At the ML-r²SCAN level, KB4CN3 (space group Cmcm) (remark: without LO-TO splitting) shows a maximum zone-center phonon frequency (no LO-TO splitting) of 1433 cm^-1.

At the ML-r²SCAN level, BaYRh4As4 (space group Cmmm) shows a G of 39.7 GPa.

At the ML-r2SCAN with HSE06 band edges level, Mg on La's site in LaCuZr2N4 (space group P21) (remark: further charges may be stable) shows a (0/-1) level relative to the valence band maximum of 0.02 eV.

According to ML-r2SCAN, quasi-harmonic to first order, orthorhombic AlMo (space group Cmcm, No. 63) has an average linear CTE at 300 K (r2SCAN) of 7.5 ppm/K.